ML-r2SCAN + spin-orbit coupling gives ZrRb4GeO6 [C2, monoclinic] a valence spin splitting of 0.73 meV.
ML-r2SCAN + spin-orbit coupling predicts that K2BaCd2S4 [C2/m] has a valence spin splitting of 0.00 meV.
ML-r2SCAN + spin-orbit coupling gives CsHIF [P1] a valence spin splitting of 1.39 meV.
ML-r2SCAN + spin-orbit coupling predicts that CsRbSiSeS2 [C2/m] has a valence spin splitting of 0.00 meV.
ML-r2SCAN + spin-orbit coupling predicts that GaGePO6 [P-31c] has a valence spin splitting of 0.00 meV.
ML-r2SCAN + spin-orbit coupling predicts that USc2O6 [Immm, orthorhombic] has a valence spin splitting of 0.00 meV.
ML-r2SCAN + spin-orbit coupling gives In3NaRb2Se3 [P-1, triclinic] a valence spin splitting of 0.00 meV.
ML-r2SCAN + spin-orbit coupling predicts that Fr2AgAuBr6 [I4/mmm] has a valence spin splitting of 0.00 meV.
ML-r2SCAN + spin-orbit coupling predicts that C26H10F2N4Se2 [P-1, triclinic] has a valence spin splitting of 0.00 meV.
ML-r2SCAN + spin-orbit coupling gives SrZr4P6O24 [R-3, rhombohedral] a valence spin splitting of 0.00 meV.
ML-r2SCAN + spin-orbit coupling predicts that Fe2P3O10Cl [I41/amd, tetragonal] has a valence spin splitting of 0.00 meV.
ML-r2SCAN + spin-orbit coupling gives S13H20Ta2O [P-1] a valence spin splitting of 0.00 meV.
ML-r2SCAN + spin-orbit coupling predicts that C12H11IO [P-1, triclinic] has a valence spin splitting of 0.00 meV.
ML-r2SCAN + spin-orbit coupling predicts that Rb2SrZn2S4 [C2/m] has a valence spin splitting of 0.00 meV.
ML-r2SCAN + spin-orbit coupling predicts that BiMg3As2P [P63mc, hexagonal] has a valence spin splitting of 4.34 meV.
ML-r2SCAN + spin-orbit coupling predicts that Sn2Be3Rb2F14 [P-1, triclinic] has a valence spin splitting of 0.00 meV.
ML-r2SCAN + spin-orbit coupling predicts that Ge12H12N6O4 [P-1, triclinic] has a valence spin splitting of 0.00 meV.
ML-r2SCAN + spin-orbit coupling predicts that FeSCl [P63mc, hexagonal] has a valence spin splitting of 0.64 meV.
ML-r2SCAN + spin-orbit coupling predicts that K4UO11C3 [Cc, monoclinic] has a valence spin splitting of 5.18 meV.
ML-r2SCAN + spin-orbit coupling predicts that FrK6Rb3Na2F12 [Fmm2] has a valence spin splitting of 0.13 meV.
ML-r2SCAN + spin-orbit coupling gives KAgN2O6 [C2/c, monoclinic] a valence spin splitting of 0.00 meV.
ML-r2SCAN + spin-orbit coupling predicts that NaCl2 [P-1] has a valence spin splitting of 0.00 meV.
ML-r2SCAN + spin-orbit coupling predicts that NpNa5N4 [Immm, orthorhombic] has a valence spin splitting of 0.00 meV.
ML-r2SCAN + spin-orbit coupling predicts that Se12H18N2Zn [P-1, triclinic] has a valence spin splitting of 0.00 meV.
ML-r2SCAN + spin-orbit coupling gives Sm7GeS7F9 [P4/nmm] a valence spin splitting of 0.00 meV.
ML-r2SCAN + spin-orbit coupling gives ThBaRb2S4 [P2/m, monoclinic] a valence spin splitting of 0.00 meV.
ML-r2SCAN + spin-orbit coupling predicts that K2TlNbSe4 [Fmm2] has a valence spin splitting of 3.92 meV.
ML-r2SCAN + spin-orbit coupling predicts that BiAg2GaZn4F16 [Cmmm, orthorhombic] has a valence spin splitting of 0.00 meV.
ML-r2SCAN + spin-orbit coupling gives GaScCO [P63mc, hexagonal] a valence spin splitting of 0.02 meV.
ML-r2SCAN + spin-orbit coupling predicts that Ge4H8CdCl2N8 [P21/c, monoclinic] has a valence spin splitting of 0.00 meV.
ML-r2SCAN + spin-orbit coupling predicts that IrLiSe2 [P-3m1, trigonal] has a valence spin splitting of 0.00 meV.
ML-r2SCAN + spin-orbit coupling predicts that Tl4O3 [P21/m, monoclinic] has a valence spin splitting of 0.00 meV.